Estimated by a model fitted to DFT

NiAl(110) on top of BaO-ended cubic perovskite-structured BaSnO₃(001)
functional: ML-r2SCAN+rVV10
remark: this method failed a lab check: a work of adhesion's change between two substrates
W_sep: 0.93 J/m2

Cu₃Au(111) on top of Al-ended 211 MAX-structured Ta₂AlC(0001)
functional: ML-r2SCAN+rVV10
remark: this method has passed no lab check, and failed one on pairs that react
W_sep: 3.26 J/m2

Hf₃Ge₂(100) grown on Ba₃SnO(110)
functional: ML-r2SCAN+rVV10
W_sep: 1.28 J/m2

Cmcm ScGe(001) on Im-3m Mo(110)
functional: ML-r2SCAN+rVV10
W_sep: 3.38 J/m2